Estimates, from a fitted model

For each compound: ML-estimated formation enthalpy [eV/at.]; ML-estimated Debye temperature [kelvins]
Ho1 O2 Tl3: -1.55, 150
Ir3 O4: -0.65, 350
CaPO2: -2.65, 440
cobalt monochloride: -0.71, 220
Cd1 F3 Li1: -2.69, 360
H1 O3 V1 [Pbcm]: -1.91, 390
Bi1 Cd1: 0.01, 120
Fe3 Lu2 O26 P8: -2.60, 470
Br14 K6 Pt2 Sn1: -1.32, 140
Cd0.96P0.91Pt0.04: -0.20, 250
Al1 Br4 La1 Te1: -1.71, 150
ruthenium nitride: 0.08, 490
P4Pb: -0.07, 240
Ba2 Dy1: 0.02, 120
ordered Sr0.75Ca0.25Br2: -2.44, 170
TlNO4: -0.43, 190